Surrogate-model predictions

1. P4/mmm MnGa(001) on Fm-3m KCl(100): ML-estimated r2SCAN+rVV10 (remark: this method failed a lab check: work of separation) work of interfacial separation 0.4 J/m2
2. cubic LaRh₂ (100) with a cubic LaPt₂ (110) overlayer: ML-estimated r2SCAN+rVV10 work of interfacial separation 2.9 J/m2
3. cubic YPd₃ (100) with a hexagonal WC (101̄0) overlayer: ML-estimated r2SCAN+rVV10 work of interfacial separation 4 J/m2
4. orthorhombic Pd₃B (010) with a hexagonal TaSi₂ (0001) overlayer: ML-estimated r2SCAN+rVV10 work of interfacial separation 3.7 J/m2
5. rhombohedral BaNiF₆ (101̄0) with a monoclinic ScTaO₄ (010) overlayer: ML-estimated r2SCAN+rVV10 work of interfacial separation 0.7 J/m2
6. tetragonal MoSi₂ (001) with a cubic SrHg (100) overlayer: ML-estimated r2SCAN+rVV10 work of interfacial separation 2 J/m2
7. Pnma Ir2Si(010) on R-3m RbSmO2(10-14): ML-estimated r2SCAN+rVV10 (remark: this method failed a lab check: work of separation) work of interfacial separation 1.3 J/m2
8. I-42d CuBS2(110) on Fm-3m Li2O(111): ML-estimated r2SCAN+rVV10 work of interfacial separation 0.3 J/m2
9. cubic VH₂ (111) with a hexagonal Nb₅N₆ (0001) overlayer: ML-estimated r2SCAN+rVV10 work of interfacial separation 2.2 J/m2
10. orthorhombic CaZrO₃ (100) with a hexagonal Hf (101̄1) overlayer: ML-estimated r2SCAN+rVV10 (remark: this method failed a lab check: work of separation) work of interfacial separation 2.4 J/m2
11. tetragonal W₂B (101) with an orthorhombic YGe (111) overlayer: ML-estimated r2SCAN+rVV10 work of interfacial separation 3.3 J/m2
12. cubic ScRh₃ (100) with a cubic SrPd₂ (100) overlayer: ML-estimated r2SCAN+rVV10 work of interfacial separation 3.2 J/m2
13. tetragonal CrO₂ (110) with a cubic NdHg (111) overlayer: ML-estimated r2SCAN+rVV10 work of interfacial separation 3.3 J/m2
14. rhombohedral RbIO₃ (112̄0) with an orthorhombic Sc₂Se₃ (001) overlayer: ML-estimated r2SCAN+rVV10 work of interfacial separation 0.7 J/m2
15. hexagonal Ta₂AlC (0001) with a tetragonal Pd₄Se (001) overlayer: ML-estimated r2SCAN+rVV10 work of interfacial separation 5.2 J/m2
16. P63mc ZnS(0001)A on R-3m NaYS2(0001): ML-estimated r2SCAN+rVV10 work of interfacial separation 0.3 J/m2
17. orthorhombic PdF₄ (110) with an orthorhombic Cr₃C₂ (101) overlayer: ML-estimated r2SCAN+rVV10 (remark: this method failed a lab check: work of separation) work of interfacial separation 4.1 J/m2
18. hexagonal TaB₂ (0001) with a TaN (101̄1) [P6̄m2] overlayer: ML-estimated r2SCAN+rVV10 work of interfacial separation 4.9 J/m2
19. 6H SiC (0001)A with a rhombohedral Tl₂O (0001) overlayer: ML-estimated r2SCAN+rVV10 work of interfacial separation 0.9 J/m2
20. tetragonal BaWO₄ (112) with a cubic BaO (100) overlayer: ML-estimated r2SCAN+rVV10 work of interfacial separation 0.6 J/m2
21. cubic YPt₂ (111) with a cubic ScSe (100) overlayer: ML-estimated r2SCAN+rVV10 work of interfacial separation 2.1 J/m2
22. Cmcm YSi(010) on P63/mmc PtSn(10-10): ML-estimated r2SCAN+rVV10 work of interfacial separation 1.8 J/m2
23. tetragonal ZnF₂ (100) with a cubic RbCl (100) overlayer: ML-estimated r2SCAN+rVV10 work of interfacial separation 0.5 J/m2
24. tetragonal Bi₂O₂Se (103) with an orthorhombic YGe (010) overlayer: ML-estimated r2SCAN+rVV10 (remark: this method failed a lab check: work of separation) work of interfacial separation 1.8 J/m2